Ta2GeAuGa2 in P3m1; ML-r2SCAN; reflectance at 633 nm 51.1 %
SrSiIn in P4/nmm; ML-r2SCAN; reflectance at 633 nm 46.1 %